Task: estimate the ML-DFT (r2SCAN) result for AgIn2Ga9 (P4/mmm).
Answer: bulk modulus K 56 GPa

Task: estimate the ML-DFT (r2SCAN) result for Ni3Sc2Ge3O12 (Ia-3d).
Answer: bulk modulus K 164 GPa

Q: What does ML-DFT (r2SCAN) give for MgMnZn6Fe (Imma)?
A: The bulk modulus K is 86 GPa.

Q: What does ML-DFT (PBEsol) give for Ti3Zn2N (P4132)?
A: The bulk modulus K is 160 GPa.